# Output of a DFT surrogate for known or invented materials (not simulated directly)

ML-r²SCAN+rVV10, averaged at 300 K gives C16H24N6O8 (P-1) an average hole effective mass of 11.9 m_e.
ML-r²SCAN gives SrVO2(SbO4) (P21/c) an effective hole mass of 6.3 m_e.
ML-r²SCAN predicts that BaMg2MnH8 (P-3m1, trigonal) has an effective hole mass of 6.7 m_e.
ML-r²SCAN gives YP3O9 (P21/m) an effective hole mass of 7.4 m_e.
ML-r²SCAN+rVV10 predicts that Cs2TlPCl6 (Fm-3m) has an effective hole mass of 0.200 m_e.
ML-r²SCAN+rVV10 predicts that LiCuF2 (R-3m, rhombohedral) has an effective hole mass of 5.3 m_e.
ML-r²SCAN+rVV10 gives Sr4As2Te (I41/amd) an effective hole mass of 1.56 m_e.
ML-r²SCAN+rVV10 gives Cs12HfZr2O12 (P21/c, monoclinic) an effective hole mass of 8.2 m_e.
ML-r²SCAN+U gives CrZrO4 (Cm, monoclinic) an effective hole mass of 3.2 m_e.
ML-r²SCAN gives K4MoO5 (I4/m, tetragonal) an effective hole mass of 12.9 m_e.
ML-r²SCAN+U gives Li4CrAsO6 (C2, monoclinic) an effective hole mass of 8.5 m_e.
ML-r²SCAN+U+rVV10 gives MnSeO4·5H2O (P-1, triclinic) an effective hole mass of 16.8 m_e.
ML-r²SCAN+rVV10 gives C8H6N2Sn6 (P21/c) an effective hole mass of 0.77 m_e.
ML-r²SCAN+rVV10 predicts that Cu2Pt(NH3)2(GeN)6 (P-3m1, trigonal) has an effective hole mass of 1.92 m_e.
ML-r²SCAN+rVV10 predicts that KSr2Mg2O2F5 (Cmc21, orthorhombic) has an effective hole mass of 3.06 m_e.
ML-r²SCAN+U predicts that Rb2Na4Ni3Se6O24 (P-1, triclinic) has an effective hole mass of 15.3 m_e.
ML-r²SCAN predicts that Y3RuO7 (Amm2) has an effective hole mass of 6.3 m_e.
ML-r²SCAN gives Li2CaAs2O7 (R32) an effective hole mass of 5.7 m_e.
ML-r²SCAN+rVV10 gives Cs2H2Se (C2/c, monoclinic) an effective hole mass of 5.3 m_e.
ML-r²SCAN predicts that K5Ba2PrTe2O16 (P21/m, monoclinic) has an effective hole mass of 7.8 m_e.
ML-r²SCAN+rVV10 predicts that Ba2Hf3ThSiAg2S13 (P63, hexagonal) has an effective hole mass of 1.80 m_e.
ML-r²SCAN gives CaTi(BO3)2 (R-3, rhombohedral) an effective hole mass of 2.53 m_e.
ML-r²SCAN gives CeSeF (P21/m) an effective hole mass of 16.2 m_e.
ML-r²SCAN+rVV10, averaged at 300 K predicts that MgSiO3 (C2/c) has an average hole effective mass of 3.6 m_e.